Estimates, from a fitted model

ML-estimated lattice constant [Å]:
HfNiF<sub>6</sub> (R-3, rhombohedral) 5.436
Li<sub>2</sub>V<sub>4</sub>Pd<sub>3</sub>O<sub>14</sub> (P4/n, tetragonal) 7.57
Sr<sub>2</sub>EuNbO<sub>6</sub> (Fm-3m, cubic) 7.66
Fe<sub>1.9</sub>Ni<sub>1.1</sub>P (I-4, tetragonal) 9.46
Ni<sub>1.6</sub>Mg<sub>0.4</sub>GeO<sub>4</sub> (Fd-3m, cubic) 8.44
Fe0.17Zr0.98Ir0.02Se2 (P-3m1) 4.510
Li<sub>2</sub>MgF<sub>4</sub> (I4/mmm, tetragonal) 5.819
Mn<sub>0.95</sub>Nd<sub>0.05</sub>O (Fm-3m, cubic) 5.060
EuPRuO (P4/nmm) 3.991
Ir<sub>0.23</sub>Ni<sub>0.77</sub>O<sub>2</sub> (P4<sub>2</sub>/mnm, tetragonal) 4.786
Ru<sub>3</sub>CN (P6<sub>3</sub>/mmc, hexagonal) 3.622
Li<sub>3</sub>TbAs (Pm-3m, cubic) 5.158
CeOs<sub>4</sub>Ge<sub>6</sub> (I-42m, tetragonal) 6.97
Mg<sub>3</sub>Ga<sub>8</sub>FeSi<sub>6</sub> (P-62m, hexagonal) 7.75
HfAl<sub>1.66</sub>Zn<sub>1.34</sub> (Pm-3m, cubic) 3.870
AlCuLuO<sub>5</sub>Sr (P4mm, tetragonal) 3.946
TbNbGe (P4/nmm, tetragonal) 4.053
Co6Pd5 (P63/mcm) 3.851
NaTmTe<sub>2</sub> (P-42<sub>1</sub>m, tetragonal) 4.625
Sr<sub>2</sub>Ca<sub>0.02</sub>Mn<sub>0.98</sub>CuSO<sub>3</sub> (P4/nmm, tetragonal) 4.002
Cu<sub>3</sub>Sb<sub>0.59</sub>Sn<sub>0.41</sub>S<sub>4</sub> (I-42m, tetragonal) 6.049
CaHg(SScO)<sub>4</sub> (I-4, tetragonal) 9.00
TbCuGa5 (P4/mmm) 4.174
TiNb2 (Fd-3m) 4.716